Surrogate-model predictions

Q: What does ML-estimated r²SCAN+rVV10 give for Bi(0001)/BaWO4(001) (scheelite type) (remark: this method failed a lab check: a work of adhesion's change between two substrates)?
A: The work of separation (WoS) is 0.27 J m⁻².